Every entry in this file is a machine-learned estimate of what the listed functional would return, not a calculated or measured result. Some random noise has been added.

What does surrogate HSE give for the binding energy (positive if they attract) (between neutral defects) of Ag on Ge's site next to F on Ge's site in diamond-cubic Ge (Fd-3m)? 1.7 eV.
For the tin-vacancy pair (SnZn–VZn) in zinc blende ZnS (F-43m), the surrogate HSE binding energy (positive means attraction) for neutral defects is 4.50 eV.
If you need the association energy (neutral pair from neutral constituents, positive means attraction) for the B$_\text{i}$-P$_\text{N}$ associate in zinc-blende BN, surrogate HSE gives 0.76 eV.
Going by surrogate r²SCAN, the work of separation after relaxation for Cr(110) on NbN(001) with S impurities at 1.7e14 cm⁻² between them (remark: not checked against measurements) should be about 1.9 J m-2.
For the minimum segregation energy (interface minus semiconductor interior, at the most favourable site) for the As-on-Si substitution at the buried interface of YGa-covered Si(111) (remark: an idealized interface), the surrogate r²SCAN value is -2.0 eV.
Next is the Ca(111)/B-terminated W₂B(001) interface with 0.78 ML of S (remark: this method has passed no lab check, and failed one on pairs that react), where surrogate r2SCAN+rVV10 puts the relaxed adhesion energy (work per area to split the interface, minimized over which surface keeps the impurity) at about 2.6 J m-2.
The short answer is that the surrogate r²SCAN relaxed separation energy per unit area for Sb(0001) on Sr-terminated SrMoO₃(001) with C impurities at 7.2e14 cm⁻² trapped beneath the film (remark: not checked against measurements) is 0.2 J m-2.
When Au on Y's site next to interstitial S in cubic Y2O3 (Ia-3) is treated with surrogate HSE, the pairing energy (positive = bound) for neutral pair from neutral constituents is about 2.0 eV.
Turning to the complex formed by a Cu-for-Ge substitution and an interstitial Pt atom (Cu(Ge)–Ptᵢ) in zincblende SiGe (ordered alloy structure), the surrogate HSE binding energy (positive if they attract) (between neutral defects) amounts to 1.6 eV.
The predicted work of separation for an overlayer of Cu(111) on Y₂O₃(110) with a sheet density of 8.8e14 C atoms per cm² at the buried interface (remark: not checked against measurements), using surrogate r²SCAN, is 0.9 J m-2.
What does surrogate HSE give for the binding energy of the complex (neutral pair from neutral constituents, positive means attraction) of a bismuth-for-zinc substitution complexed with a silicon-for-zinc substitution in zinc telluride (ZnTe)? about 0.5 eV.
Modelling Zn at a site normally held by Si located at the SiGe₃(001)/Hf₀.₇Ga₀.₃O₁.₈₅ boundary (remark: an idealized interface; a learned potential made the glass) with surrogate r²SCAN, one finds that the segregation energy per atom (most stable interface position minus a position inside the semiconductor) is -0.5 eV.
What does surrogate HSE give for the binding energy E_b (neutral defects, energy cost of separating the pair) of the ruthenium–niobium complex (Ru_Si–Nb_i) in zinc-blende Si0.5Ge0.5 (F-43m, chemically ordered alloy)? 1.9 eV.
Entry for a defect pair of a Sc interstitial defect and Al on the Si site in zinc blende Si0.5Ge0.5 (F-43m, ordered alloy structure): surrogate HSE pairing energy (energy cost of separating the pair) for neutral pair from neutral constituents = 1.73 eV.
The surrogate HSE total binding energy (neutral cluster relative to all its separate neutral parts, positive if bound) for the vacancy-centred Sn2BiV cluster in elemental silicon is 3.4 eV.
